Surrogate-model predictions

[estimated HSE06] hexagonal GaN, complex of In in place of one Ga atom and an extra, interstitial Fe atom: binding energy (positive if they attract) (Fermi level at the valence band's top) = -0.04 eV
[ML-predicted HSE06] polar orthorhombic HfO2, substitutional Zr on the Hf site directly beside one W atom in place of a host Hf atom: neutral complex dissociation energy = 0 eV